Properties predicted by machine learning for real and hypothetical materials

ML-HSE06 hybrid DFT run on non-crystalline Si-Ta-Al-O-N (cation ratio Si:Ta:Al = 71:19:10, N/(N+O) = 0.33) (remark: a learned potential made the glass) finished: estimated Eg including tail states = 3.47 eV
ML-r2SCAN+rVV10 run on non-crystalline Si-Zr-O-N (cation ratio Si:Zr = 63:37, N/(N+O) = 0.39) (remark: a learned potential made the glass) finished: ΔEf = -2.39 eV atom⁻¹
ML-r2SCAN meta-GGA run on Sc2HfRu3Ge3 (P1) finished: heat of formation = -0.82 eV atom⁻¹
ML-r2SCAN meta-GGA run on Cs2Sc8Se6O7 (Pnma, No. 62), neutral vacancy on the Sc sublattice, Sc-rich conditions finished: E_form = 8.53 eV